Machine-learning estimates, not calculations

## cubic MgAg(111) on tetragonal OsAl2(101)
ML-r2SCAN+rVV10 results
remark: this method failed a lab check: work of separation
work per unit area to separate the interface into two free surfaces: 2.56 J/m²

## monoclinic Co2Al9(001) on cubic ScNiSb(110)
ML-r2SCAN+rVV10 results
remark: this method failed a lab check: work of separation
work per unit area to separate the interface into two free surfaces: 2.35 J/m²

## tetragonal barium orthostannate (001) on monoclinic Ga4GeO8(001)
ML-r2SCAN+rVV10 results
work per unit area to separate the interface into two free surfaces: 1 J/m²

## orthorhombic SrSi6N8(010) on cubic sodium selenide (111)
ML-r2SCAN+rVV10 results
work per unit area to separate the interface into two free surfaces: 0.44 J/m²

## Ni(111) on SrMoO3(110) (cubic perovskite structure)
ML-r2SCAN+rVV10 results
remark: this method has passed no lab check, and failed one on pairs that react
reversible work per unit area to separate the interface into two free surfaces: 2.07 J/m²

## cubic ruthenium aluminide (100) on orthorhombic zinc monoantimonide (010)
ML-r2SCAN+rVV10 results
remark: this method failed a lab check: work of separation
work per unit area to separate the interface into two free surfaces: 3.71 J/m²

## I4/mcm Mo5Ge3(110) on Pnma Pt3Ge2(100)
ML-r2SCAN+rVV10 results
work per unit area to separate the interface into two free surfaces: 3.82 J/m²

## cubic zirconium carbide (100) on hexagonal cadmium bromide (0001) [4H polytype]
ML-r2SCAN+rVV10 results
remark: this method failed a lab check: work of separation
work per unit area to separate the interface into two free surfaces: 0.44 J/m²

## orthorhombic FeAl3Si2(110) on trigonal CaCd2Sb2(0001)
ML-r2SCAN+rVV10 results
remark: this method failed a lab check: work of separation
work per unit area to separate the interface into two free surfaces: 1.27 J/m²

## hexagonal yttrium fluorosulfide (0001) on tetragonal CaGeN2(110)
ML-r2SCAN+rVV10 results
work per unit area to separate the interface into two free surfaces: 1.36 J/m²

## Be(0001) on Zr-ended Zr2SnC(0001) (211 MAX structure)
ML-r2SCAN+rVV10 results
remark: this method has passed no lab check, and failed one on pairs that react
reversible work per unit area to separate the interface into two free surfaces: 3.84 J/m²

## I4/mcm W2B(211) on Im-3m Na(110)
ML-r2SCAN+rVV10 results
work per unit area to separate the interface into two free surfaces: 1.55 J/m²